Values estimated by a neural network for real and hypothetical materials (not simulated directly).

Crystal & Space group & System & Functional & Remark & Result \\
\hline
CoAl(110) deposited on SnO$_2$(101) & - & - & ML-r2SCAN+rVV10 & this method failed a lab check & reversible work per unit area to separate the interface into two free surfaces 2.6 J/m^2 \\
GaP$_{0.5}$As$_{0.5}$–Al$_{0.75}$In$_{0.25}$As heterointerface, coherently strained to (110)-oriented GaSb & - & - & ML-HSE06 with spin–orbit coupling & this method failed a lab check & valence band offset ΔE$_v$ (positive if lower in In$_{0.25}$Al$_{0.75}$As) 0.3 eV \\
barium chromium hafnium oxide BaCrHfO$_6$ & P$\bar{1}$ & - & ML-r2SCAN, quasi-harmonic to first order & - & r2SCAN-calculated average linear thermal expansivity at room temperature 10 ×10⁻⁶ K⁻¹ \\
Ba$_3$P$_4$Rh$_4$O$_{19}$ & C2/c & - & ML-r²SCAN & - & static dielectric constant κ 11 \\
Mg3SiPN5 & P1 & interstitial N & ML-r2SCAN with HSE06 band edges & further charges may be stable & trap level E$_t$ − E$_v$ (0/-) 2.4 eV \\
lutetium iron oxide LuFe$_3$O$_6$ & Pnma & - & ML-HSE06, on the structure from r2SCAN & - & optical dielectric constant ε$_∞$ calculated with HSE06 5.5 \\
Tl$_2$ScYB$_2$As$_2$S$_{12}$ & R$\bar{3}$ & - & ML-r²SCAN & - & conduction-band effective mass 1.5 m_0 \\
non-crystalline silicon aluminum strontium oxide (Si$_{0.46}$Al$_{0.35}$Sr$_{0.19}$O$_{1.635}$) & - & - & ML-r²SCAN & a learned potential made the glass & form. energy -3.1 eV/atom \\
non-crystalline Te-Ge-Sb (24 at.% Ge and 7 at.% Sb, balance Te) & - & - & ML-r2SCAN+D3 & a learned potential made the glass & form. energy 0.1 eV/atom \\
KLiCrO$_4$·H$_2$O & Pbca & neutral O vacancy, μ_O at the O-rich limit & ML-r²SCAN & - & defect formation enthalpy ΔH$_f$ 2.8 eV \\
rhodium iridium oxide Rh$_3$IrO$_6$ & R3 & - & ML-r²SCAN & - & bulk modulus B 265 GPa \\
LuRbO2 & R-3m & (10-11) surface, from the bulk band edges & ML-HSE & - & valence band maximum below the vacuum level 3.7 eV \\
non-crystalline HfScAlON (25 at.% Hf, 11 at.% Sc, 3.1 at.% Al, 40.2 at.% O and 20.7 at.% N) & - & - & ML-r2SCAN with HSE06's shift & a learned potential made the glass; this method failed a lab check & estimated band gap energy by the Tauc method 3.6 eV \\
sodium tetraamidogallate & P2$_1$ & - & ML-r2SCAN+rVV10 & - & E$_{form}$ -0.4 eV/atom \\
YInAs2 & Pna21 & - & ML-r²SCAN & - & bulk modulus B 54 GPa \\
tantalum platinum nitride Ta$_4$PtN$_3$ & R3m & (01$\bar{1}$2) surface plane & ML-r²SCAN & - & surface energy 2.2 J/m^2 \\
SrBeSb4Ir2 & I4/mmm & - & ML-r2SCAN+rVV10 & - & estimated energy gap 0.0 eV \\
fcc Cu(111) on TiO$_2$(101) [I4$_1$/amd] & - & - & ML-r2SCAN+rVV10 with HSE06 band edges & this method failed a lab check & electron injection barrier 0.1 eV \\
CaMn3O6 & Cmmm & (021) surface & an ML model of the study of adsorption in HSE06 (starting from r2SCAN's structures) & - & E$_{ads}$ of NH$_3$ (HSE06) -1.1 eV \\
(01$\bar{1}$1)-oriented Ga$_2$BeGeN$_4$ surface & P3m1 & - & ML-r²SCAN & - & surface energy 1.9 J/m^2 \\
orthorhombic IrGe(001) on tetragonal AgYTe$_2$(001) & - & - & ML-r2SCAN+rVV10 with HSE06 band edges & this method failed a lab check & electron injection barrier 0.7 eV \\
yttrium orthovanadate & I4$_1$/amd & H interstitial defect & ML-HSE & further charges may be stable & trap level E$_t$ − E$_v$ (+/0) 3.2 eV \\
praseodymium thulium sulfide PrTm$_3$S$_6$ & C2/c & - & ML-r2SCAN+rVV10 & - & conduction-band effective mass 0.6 m_0 \\
Ru$_2$B$_3$/F-terminated diamond(110) & - & - & ML-r²SCAN & - & interface energy -2.9 J/m^2 \\